formula & space group & system & method & remark & result \\
\hline
InAs/In0.5Al0.5P on InP(001) & - & - & ML-HSE06+SOC & this method failed a lab check & electron barrier from the first layer into the second 0.80 eV \\
FePdAl$_{2}$ & P2/m, no. 10 & (001)-oriented surface & ML-DFT-r2SCAN & - & work function 4.55 eV \\
Li$_{2}$In$_{2}$WSe$_{7}$ & I$\bar{4}$, no. 82 & missing selenium atom & ML-r2SCAN with HSE06 band edges & further charges may be stable & transition level above valence band (0/-1) 1.73 eV \\
Ti$_{3}$BiH & R$\bar{3}$, no. 148 & (01$\bar{1}$2)-oriented surface & ML-RPBE & - & adsorption energy of O by RPBE -2.69 eV \\
Sr$_{2}$OBr$_{2}$ & P2/c, no. 13 & - & ML-DFT-HSE06 & - & predicted band gap 4.81 eV \\
NiCrS & P2$_{1}$3, no. 198 & single Ni ↔ Cr site swap, charge: 0 & ML-DFT-r2SCAN & - & energy to exchange two nearby atoms 1.18 eV \\
ZnGa$_{3}$In$_{4}$ & I$\bar{4}$2m, no. 121 & - & ML-DFT-r2SCAN & - & plasma frequency 7.21 eV \\
BiTaO$_{4}$ (010) covered by PdS (110) & - & - & ML-r2SCAN+rVV10 & this method failed a lab check & work of separation 0.43 J/m² \\
La$_{14}$Hf$_{7}$Sn$_{2}$O$_{29}$ & P$\bar{6}$m2, no. 187 & - & ML-DFT-r2SCAN & - & mean linear thermal expansion at 300 K 7.6 ppm/K \\
CuAl$_{2}$ (101) covered by HfSiS (001) & - & - & ML-r2SCAN+rVV10 & this method failed a lab check & work of separation 0.72 J/m² \\
junction between GaSb$_{0.625}$As$_{0.375}$ and Mg$_{0.9375}$Zn$_{0.0625}$Se on a (001) GaAs substrate & - & - & ML-HSE06+SOC & this method failed a lab check & electron barrier from the first layer into the second 0.15 eV \\
strontium uranate & R3c, no. 161 & - & ML-r2SCAN+rVV10 & - & mean electron mass 13.1 electron masses \\
Y3Cd2Hg6Se7S4 & P-1 & - & ML-DFT-r2SCAN & - & energy of formation -0.95 eV per atom \\
HoGaO3 & Pnma & (100) surface & ML-DFT-r2SCAN & 4f levels left out & ionization potential 6.51 eV \\
CuSe$_{2}$ (010) deposited on MgWO$_{4}$ (11$\bar{1}$) & - & - & ML-r2SCAN+rVV10 with HSE06 band edges & this method failed a lab check & electron barrier 1.66 eV \\
a-Si$_{0.9}$B$_{0.1}$O$_{0.43}$N$_{1.01}$ on GaN & - & - & ML-r2SCAN with hybrid band edges & a learned potential made the glass; this method failed a lab check & electron barrier 2.76 eV \\